Learned estimates of DFT results for real and hypothetical materials (not first-principles results).

1. La4Zn8Ni3Ge8Pd (I4/mmm): ML-r2SCAN interband imaginary permittivity ε″ at 2 eV 20.3
2. Cu6InP (Pmm2): ML-r2SCAN interband imaginary permittivity ε″ at 2 eV 17.3
3. Ta3Ti (P63/mmc): ML-r2SCAN interband imaginary permittivity ε″ at 2 eV 18.6
4. SnZn5Ge2 (Immm): ML-r2SCAN interband imaginary permittivity ε″ at 2 eV 33.7
5. LaMg2Zr4 (I4/mmm): ML-r2SCAN interband imaginary permittivity ε″ at 2 eV 21.8
6. Ca5Ni4Pt (P4/mmm): ML-r2SCAN interband imaginary permittivity ε″ at 2 eV 9.7
7. Pt3P (Cmcm): ML-r2SCAN interband imaginary permittivity ε″ at 2 eV 20.4
8. Pd5In2 (Cccm): ML-r2SCAN interband imaginary permittivity ε″ at 2 eV 17.7
9. NaPt3Ir4 (P4/mmm): ML-r2SCAN interband imaginary permittivity ε″ at 2 eV 27.5
10. SrRh2Ge4 (Pnma): ML-r2SCAN interband imaginary permittivity ε″ at 2 eV 19.4
11. Pt2Te3 (R-3c): ML-r2SCAN interband imaginary permittivity ε″ at 2 eV 17.6
12. Mn2ZnCuPd4 (Ibam): ML-r2SCAN interband imaginary permittivity ε″ at 2 eV 24.4
13. YMg8BiPd (Fmmm): ML-r2SCAN interband imaginary permittivity ε″ at 2 eV 20.7
14. Y2MnMg3 (R-3m): ML-r2SCAN interband imaginary permittivity ε″ at 2 eV 11.4
15. YIr3Si2 (P6/mmm): ML-r2SCAN interband imaginary permittivity ε″ at 2 eV 15.5
16. PtGa2Al6 (Immm): ML-r2SCAN interband imaginary permittivity ε″ at 2 eV 21.2
17. Ni12Cu3Au (P4/mmm): ML-r2SCAN interband imaginary permittivity ε″ at 2 eV 17.7
18. K2Zr5Sn2Bi4 (Cc): ML-r2SCAN interband imaginary permittivity ε″ at 2 eV 14.3
19. Hf2ZnCoPdPt (I4/mmm): ML-r2SCAN interband imaginary permittivity ε″ at 2 eV 17.1
20. FPtAu4Zn2 (P4/mmm): ML-r2SCAN interband imaginary permittivity ε″ at 2 eV 11.5
21. Ca2Te7Rh4 (Fddd): ML-r2SCAN+rVV10 interband imaginary permittivity ε″ at 2 eV 16.2
22. La8Ir3PTe3 (R-3m): ML-r2SCAN+rVV10 interband imaginary permittivity ε″ at 2 eV 4.68
23. ordered Mg0.8Zn0.2Rh (P4/mmm): ML-r2SCAN interband imaginary permittivity ε″ at 2 eV 10.1
24. Sr2Hg4Al3 (Cmce): ML-r2SCAN interband imaginary permittivity ε″ at 2 eV 20.6